According to ML-r2SCAN+rVV10 shifted to the HSE06 gap, C₁₄F₁₁BrN₂S in P-1 has a birefringence Δn at 589 nm of 0.83. According to ML-r2SCAN shifted to the HSE06 gap, TlCl₃ in Pnma has a birefringence Δn at 589 nm of 0.104.